Surrogate-model predictions

At the ML-estimated r2SCAN+rVV10 level, ruthenium diboride (100) on top of hexagonal gallium nitride (0001)A (remark: this method failed a lab check: work of separation) shows a separation work of 2.97 J/m².
At the ML-estimated r2SCAN+rVV10 level, I-42d CuAlTe2(001) on I-42d CdSiAs2(101) shows a separation work of 0.68 J/m².
At the ML-estimated r2SCAN+rVV10 level, I41/amd Sn(100) on P6/mmm SrPd5(11-21) shows a separation work of 2.72 J/m².
At the ML-estimated r2SCAN+rVV10 level, zirconium digermanide (001) on top of ruthenium diboride (100) shows a separation work of 2.61 J/m².